Surrogate-model predictions

{"compound": "P4/mbm RbAlF4(100) on I41/amd ScVO4(100)", "method": "estimated r²SCAN+rVV10", "work of separation [J/m²]": 0.73}
{"compound": "I-42d CaGeN2(001) on Fm-3m SrTe(100)", "method": "estimated r²SCAN+rVV10", "work of separation [J/m²]": 0.76}
{"compound": "Pm-3m ThRh3(111) on R-3m Bi2Te3(0001)", "method": "estimated r²SCAN+rVV10", "remark": "this method failed a lab check: work of separation", "work of separation [J/m²]": 1.8}
{"compound": "Pb(111)/CrB-type VB(101)", "method": "estimated r²SCAN+rVV10", "remark": "this method has passed no lab check, and failed one on pairs that react", "work of separation [J/m²]": 1.87}
{"compound": "Ru(0001) on Mo-ended MoB2(0001) (rhombohedral MoB2 structure)", "method": "estimated r²SCAN+rVV10", "remark": "this method has passed no lab check, and failed one on pairs that react", "work of separation [J/m²]": 5.48}
{"compound": "CuPd(110)/N-terminated δ-MoN-type MoN(11−20)", "method": "estimated r²SCAN+rVV10", "remark": "this method has passed no lab check, and failed one on pairs that react", "work of separation [J/m²]": 2.01}
{"compound": "Cmcm Pd3S(001) on Fm-3m LiBr(100)", "method": "estimated r²SCAN+rVV10", "remark": "this method failed a lab check: work of separation", "work of separation [J/m²]": 0.72}
{"compound": "RuAl(110) on Ta-ended Ta2B(001) (CuAl2 structure)", "method": "estimated r²SCAN+rVV10", "remark": "this method has passed no lab check, and failed one on pairs that react", "work of separation [J/m²]": 4.97}
{"compound": "Fm-3m Co2MnAl(100) on Fm-3m Rb2S(110)", "method": "estimated r²SCAN+rVV10", "remark": "this method failed a lab check: work of separation", "work of separation [J/m²]": 0.91}
{"compound": "I4/mcm Ta2Si(211) on P2/c GdTaO4(010)", "method": "estimated r²SCAN+rVV10", "remark": "this method failed a lab check: work of separation", "work of separation [J/m²]": 1.45}
{"compound": "P4/mmm FePt(001) on Pbcn FeAl3Si2(100)", "method": "estimated r²SCAN+rVV10", "work of separation [J/m²]": 4.25}
{"compound": "P63/mmc Os(10-10) on Fm-3m Al(110)", "method": "estimated r²SCAN+rVV10", "work of separation [J/m²]": 4.05}
{"compound": "Pm-3m TiIr3(100) on P63/mmc Ti(0001)", "method": "estimated r²SCAN+rVV10", "work of separation [J/m²]": 6.65}
{"compound": "P6/mmm NbB2(0001) on Pnma BaCO3(100)", "method": "estimated r²SCAN+rVV10", "remark": "this method failed a lab check: work of separation", "work of separation [J/m²]": 1.34}
{"compound": "Pnma HfSi(210) on Pm-3m K3AuO(100)", "method": "estimated r²SCAN+rVV10", "remark": "this method failed a lab check: work of separation", "work of separation [J/m²]": 0.83}
{"compound": "Pm-3m LuPd(111) on I4/mmm VNi3(001)", "method": "estimated r²SCAN+rVV10", "work of separation [J/m²]": 3.45}